Surrogate-model predictions

diamond cubic elemental silicon, H–Cr defect pair (Hᵢ–Crᵢ)
functional: surrogate HSE06 hybrid DFT
remark: shallow levels aren't counted
(1+/0) defect level above the top of the valence band: 0.24 eV

beta-trisilicon tetranitride in P6₃/m, #176, Zn–Ge defect pair (Zn_Si–Ge_Si)
functional: surrogate HSE06 hybrid DFT
E_bind (energy cost of separating the pair) for Ge_Si× + Zn_Si× ⇌ (Ge_Si–Zn_Si)×: 0.08 eV

hexagonal gallium mononitride, vacancy–S defect pair (V_N–S_N)
functional: ML-predicted HSE06 hybrid DFT
E_bind (energy cost of separating the pair) for Fermi level at the conduction band minimum: 1.03 eV

hexagonal lanthanum sesquioxide, S diffusing interstitially, charge state 0
functional: ML-predicted r2SCAN meta-GGA
migration barrier: 0.89 eV

sinoite (disilicon dinitride oxide), Mg–Cu defect pair (Mg_Si–Cu_Si)
functional: ML-HSE06 hybrid DFT
remark: shallow levels aren't counted
(3-/4-) defect level above the top of the valence band: 3.42 eV

α-aluminum(III) oxide, O–Sn defect pair (Oᵢ–Sn_Al)
functional: surrogate HSE06 hybrid DFT
E_bind (energy cost of separating the pair) for Fermi level in the middle of the gap: 0.93 eV

α-tin(II) oxide, H–Lu defect pair (Hᵢ–Lu_Sn)
functional: ML-HSE06 hybrid DFT
E_bind (energy cost of separating the pair) for neutral defects: 1.09 eV

Nb in Im-3m, Sc migration by the vacancy mechanism, bcc, on Nb's site, paired with a vacancy of Nb
functional: ML-predicted r2SCAN meta-GGA
migration barrier: 0.97 eV